Machine-learning estimates, not calculations

Calculations on the YB4(100)/CuAu(110) interface with ML-estimated r2SCAN+rVV10 yield a work of separation of 2.68 J/m².